These calculated values have been blurred a little, so none is exact

ferroelectric orthorhombic HfO$_{2}$, yttrium atom occupying a hafnium lattice site paired with a strontium atom occupying a hafnium lattice site (YHf–SrHf) by approximate DFT-HSE06 (remark: the host may rearrange around Sr_Hf–Y_Hf(+2); the host may rearrange around Sr_Hf(+2)) -> binding energy (positive if they attract) (Sr_Hf(+2) + Y_Hf(0) → Sr_Hf–Y_Hf(+2)) 0.3 eV